Machine-learning estimates, not calculations

Formula, Theory, Remark, Work of separation [J/m²]
film of RuAl (110) on Pb-terminated tetragonal perovskite-structured PbTiO3 (100), ML-r2SCAN+rVV10, this method failed a lab check: a work of adhesion's change between two substrates, 1.23
Fdd2 PdF4(100) on P63/m LaBr3(10-10), ML-r2SCAN+rVV10, -, 1
TiAl (110) on SrNb2O6 (011), ML-r2SCAN+rVV10, this method failed a lab check: work of separation, 0.97
P6/mmm LaCu2(0001) on P-3m1 HfS2(0001), ML-r2SCAN+rVV10, this method failed a lab check: work of separation, 1.61
BaZnO2 (10-10) on CuRhO2 (10-14), ML-r2SCAN+rVV10, -, 1.74
Ni(001) on Ca-ended CaTiO3(010) (orthorhombic perovskite structure), ML-r2SCAN+rVV10, this method failed a lab check: a work of adhesion's change between two substrates, 1.39
Hf2S (0001) on TiN (100), ML-r2SCAN+rVV10, -, 3.15
Nb2GaC (0001) on Pb (111), ML-r2SCAN+rVV10, -, 2.65
TmIn3 (100) on PrPt2 (110), ML-r2SCAN+rVV10, -, 2.91
Fm-3m HfC(100) on Immm RbO(013), ML-r2SCAN+rVV10, this method failed a lab check: work of separation, 0.27
InTe (110) on SrCeN2 (10-14), ML-r2SCAN+rVV10, this method failed a lab check: work of separation, 0.88
Ga (111) on Ir3Si4 (100), ML-r2SCAN+rVV10, -, 2.4
P63/mmc Zr(10-11) on P-3m1 SiTe2(0001), ML-r2SCAN+rVV10, -, 2.98
film of CuPd (110) on rock salt-structured HfC (001), ML-r2SCAN+rVV10, "this method has passed no lab check, and failed one on pairs that react", 2.85
Ca (110) on Na2O (110), ML-r2SCAN+rVV10, this method failed a lab check: work of separation, 1.51
I4/mcm CuAl2(110) on I4/mcm CoSn2(100), ML-r2SCAN+rVV10, -, 1.77